Formula, Functional, Unrelaxed separation energy per unit area [J/m^2]
Au (100)/1L PdSe₂ junction, ML-r²SCAN+rVV10, 1.0